Nb6PtSn (Pm-3) by ML-DFT (r2SCAN) => bulk modulus under hydrostatic loading 191 GPa
MoPd₂Au (R3m) by ML-DFT (r2SCAN) => E(lowest non-FM order) − E(FM) -2 meV per magnetic atom